Estimates, from a fitted model

# ML-estimated Debye temperature [kelvin]; ML-estimated polycrystalline Young's modulus [gigapascals]; ML-estimated bulk modulus [GPa]
BaCu2AlS4 is 310 75 66
YbMo2Si2C is 380 233 170
CaIrPb is 190 82 90
Lu0.3In0.7Si3.13Ni0.68 is 450 158 110
LaCu0.4Te1.9S0.1 is 210 69 55
Ti0.61Zr0.39 is 310 97 100
La3Ni1.92Co0.08B2N2.9 is 330 163 140
tetragonal HoGa6Ag6 (space group I4/mmm, No. 139) is 270 106 90
AlCr is 540 191 120
TaSiRu2 is 380 320 280
W5P0.53B2.47 is 420 420 340
ScGeCuS4 is 330 77 65
ZrNiSi is 510 255 170
Ba3Ge2Sb2Au4 is 180 65 56
TlCuPt2 is 210 132 160
RbBa2O is 96 9.3 9
B2Ir4.5Mn2.15Ni0.5 is 320 279 260
tetragonal LaNi2P1.6Ge0.4 (space group I4/mmm, No. 139) is 400 175 120
Mg(MnSb)6 is 260 80 49
NiTe0.28S1.72 is 350 109 73
YbSiPt is 230 134 140
LuB2Fe is 500 297 180
Ce8Ga20.8Si10Ge15.2 is 280 102 75
CeNi2GeP is 340 163 120